La$_8$Sb$_5$Bi [#82] | ML-PBEsol | ΔE$_f$: -1.1 eV/atom